Estimates from a network trained on simulations

Ti₂Nb₂InAu (Cm) by ML-r2SCAN => G-modulus 51 GPa
Cd₃ZnO₄ (Pmn2₁), Pd(Cd) defect by ML-r2SCAN with HSE06 band edges (remark: further charges may be stable) => charge-state transition level (0/-) referenced to the VBM 1.55 eV
Nb5Cu4Co4 (I4/m), Cu and Co on each other's sites, charge: 0 by ML-r2SCAN => formation energy of a pair of neighbouring anti-site defects 0.00 eV
GaAs0.9375P0.0625/In0.25Ga0.75As on GaAs(001) by ML-HSE06 + spin-orbit coupling (remark: this method failed a lab check) => conduction band offset (In₀.₂₅Ga₀.₇₅As relative to GaAs₀.₉₃₇₅P₀.₀₆₂₅) -0.27 eV